* MgTaBr6(0001) surface (space group P-31c, #163): ML-r2SCAN+rVV10 E_vac − E_VBM 5.1 eV
* Li2Ga2Se3S (space group C2, #5): ML-r2SCAN+rVV10, averaged at 300 K average effective mass of holes 0.8 m₀
* ML α-In2Se3 (octahedral In down)/Ga(010) interface: ML-r2SCAN+rVV10 with HSE06 band edges (remark: this method failed a lab check) Schottky barrier Φn -0.3 eV
* elemental manganese (space group I-43m, #217), dilute Ti solute: ML-r2SCAN dissolution energy from the elemental solute -0.5 eV
* In3Ga/a-HfO2 interface: ML-r2SCAN (remark: a learned potential made the glass) unrelaxed work of adhesion 0.5 J m-2
* scandium orthoniobate (space group P2/c, #13), Cl dopant on an O site, under the most favorable growth conditions for the defect: ML-r2SCAN with HSE06 band edges (remark: further charges may be stable) midgap formation energy 0.9 eV
* LiRb2F6 (space group Pc, #7): ML-r2SCAN formation enthalpy -2.2 eV per atom
* non-crystalline 30.7Al2O3·54.9MgO·14.4TiO2: ML-r2SCAN (remark: a learned potential made the glass) formation energy per atom -3.0 eV per atom
* NiTe3O9 (space group Cc, #9): ML-r2SCAN+U conduction-band effective mass 1.1 m₀
* Mg4NiPb(101) surface (space group P4/nbm, #125): an ML model of the study of adsorption in HSE06 (starting from r2SCAN's structures) OH adsorption energy (HSE06) -1.7 eV
* Na2GaF5 (space group Immm, #71): ML-r2SCAN+U and HSE06 static relative permittivity 5.7
* dizirconium carbide(121) surface (space group Pbcn, #60): ML-r2SCAN surface energy σ 2.1 J m-2
* Cu8SiS6 (space group Pmn21, #31), temp. 300 K: ML-r2SCAN+rVV10 monoisotopic lattice thermal conductivity 0.6 W m-1 K-1
* Pmmn RuB2(110) on Fd-3m MgAl2O4(110): ML-r2SCAN+rVV10 (remark: this method failed a lab check) separation work 1.6 J m-2
* Hf2V3Te10Au15Se4S6 (space group Cmm2, #35): ML-r2SCAN+rVV10 B0 35 GPa
* Ac2ScAlO6 (space group I-42m, #121): ML-r2SCAN estimated bandgap energy 4.7 eV
* YScO4H2(01-12) surface (space group R-3m, #166), from the bulk band edges: ML-HSE06 E_vac − E_VBM 6.7 eV
* Sn(NO3)4 (space group P21/c): ML-HSE06 estimated bandgap energy 5.0 eV
* RaSrTa2O7(001) surface (space group Immm, #71), from the bulk band edges: ML-HSE06 E_vac − E_VBM 5.1 eV
* (Nb,Y)Ox-inserted amorphous SiO2/HfO2 at a cation dose of 10.9×10¹⁴ cm⁻² (50% Nb, 50% Y): ML-r2SCAN (remark: a learned potential made the glass; this method failed a lab check; the HfO2 is largely crystalline) threshold-voltage change (ΔVTH) -0.20 V
* Ni3Rh4 (space group I4/mmm, #139): ML-r2SCAN shear modulus of elasticity 119 GPa
* BaIr4Be (space group Pnma): ML-r2SCAN Drude plasma energy ħΩ_p 2.7 eV
* beta-NaOH·4H2O(011) surface, from the bulk band edges: ML-r2SCAN+rVV10 E_vac − E_VBM 6.2 eV
* Pnma Ir2Si(100) on R-3m Sb2Te3(0001): ML-r2SCAN+rVV10 with HSE06 band edges (remark: this method failed a lab check) Schottky barrier Φn 0.0 eV